compound	method	unrelaxed work of adhesion [J/m^2]
monolayer SnO on Ca2N	ML-r²SCAN+rVV10	1.30
monolayer PdS₂/RuAl (110)	ML-r²SCAN+rVV10	2.84
monolayer ZrS3 on Os(0001)	ML-r²SCAN+rVV10	2.80
monolayer GeS/Pb (100)	ML-r²SCAN+rVV10	0.42
monolayer MoSi₂N₄/Ag (100)	ML-r²SCAN+rVV10	0.43
monolayer GaS/Tl (101̄0)	ML-r²SCAN+rVV10	0.29
monolayer ZrSe₂/RhTe₂	ML-r²SCAN+rVV10	0.30
monolayer MoSe₂/W (110)	ML-r²SCAN+rVV10	1.52
monolayer WSi₂N₄/Ti₂CCl₂	ML-r²SCAN+rVV10	0.29
monolayer WS₂/Cd (101̄0)	ML-r²SCAN+rVV10	0.40
monolayer MoS₂/ZrC (100)	ML-r²SCAN+rVV10	0.58
monolayer BiOBr on Ir(110)	ML-r²SCAN+rVV10	0.76
monolayer PtS₂/Cd (101̄0)	ML-r²SCAN+rVV10	0.51
monolayer MoSi₂N₄/Mo (100)	ML-r²SCAN+rVV10	1.06
monolayer WSSe (S side down)/RhTe₂	ML-r²SCAN+rVV10	0.31
monolayer ZrNCl on VN(100)	ML-r²SCAN+rVV10	0.54